Estimated by a model fitted to DFT

Crystal  System  Theory  Result
wurtzite GaN  nearest-neighbour configuration of a single Sb atom replacing Ga and the Na-on-Ga substitution  ML-predicted HSE06  binding energy at E_F = mid-gap 1.77 eV
diamond cubic Si  Ag on Si's site next to Se on Si's site  ML-estimated HSE06  binding energy (positive if they attract) (Ag_Si(-1) + Se_Si(0) → Ag_Si–Se_Si(-1)) 2.07 eV
monoclinic HfO2  nearest-neighbour pair of Ca substituting for Hf and the Ag_Hf substitutional defect  ML-HSE06  binding energy of the complex formed via Ag_Hf(-1) + Ca_Hf(-2) → Ag_Hf–Ca_Hf(-3) 0.29 eV
zinc-blende SiC  boron on the carbon site next to an extra, interstitial nickel atom  surrogate HSE06  reaction energy gain for B_C(-1) + Ni_i(+1) → B_C–Ni_i(0) 1.26 eV